The numbers that follow are not calculations or measurements: all are machine-learned estimates of what the specified method would give. Some random noise has been added.

Modelling a complex of the B-on-Cd substitution and a single Sb atom replacing Te at nearest-neighbour separation in zinc-blende CdTe with ML-predicted HSE06, one finds that the pair binding energy (energy of the isolated neutral defects minus that of the neutral pair) is about 1.7 eV.
The ML-predicted HSE06 data give the binding energy (separated minus paired, all defects neutral) for the F_O substitutional defect and Br at a site normally held by O in adjacent positions in the SnO lattice as 0.43 eV.
In ML-predicted HSE06, the neutral binding energy (referenced to the two isolated neutral defects, positive if pairing is favoured) associated with Br substituting for Sb paired with one F atom in an interstitial position at nearest-neighbour distance in zinc-blende GaSb is about 2.0 eV.
Estimated neutral-pair binding energy (positive when the pair is more stable than its separate neutral parts) for the O interstitial directly beside Pd at an interstitial site in wurtzite AlN (ML-predicted HSE06): 3.2 eV.
For one Be atom in place of a host Al atom paired with Bi on the La sublattice at nearest-neighbour distance in rhombohedral LaAlO3 (remark: all defects neutral), the pairwise binding energy expected from ML-predicted HSE06 is 3.8 eV.
For the 1NN complex of a single Cu interstitial with the C interstitial in θ-Al2O3 (remark: all defects neutral), ML-predicted HSE06 gives the binding energy as 3.24 eV.
If ML-predicted HSE06 is used for the Bi-on-N substitution adjacent to an extra N atom between lattice sites in cubic BN, the resulting pair binding energy (energy of the isolated neutral defects minus that of the neutral pair) is about 1.66 eV.
This section concerns the 1NN complex of Bi on the Zr sublattice with the V_O defect in Hf0.5Zr0.5O2 in hafnia's polar orthorhombic form, with Hf and Zr in alternate (001) planes, whose neutral-pair binding energy in ML-predicted HSE06 is 2.2 eV.
The ML-predicted HSE06 prediction for the neutral binding energy (referenced to the two isolated neutral defects, positive if pairing is favoured) of As occupying one Ga site as a nearest neighbour of substitutional N on the O site in β-Ga2O3 is 3.8 eV.
The entry for an interstitial Nb atom as a nearest neighbour of one Ti atom in an interstitial position in θ-Al2O3 records the ML-predicted HSE06 binding energy (energy released when two neutral defects form a neutral pair) as 2.5 eV.
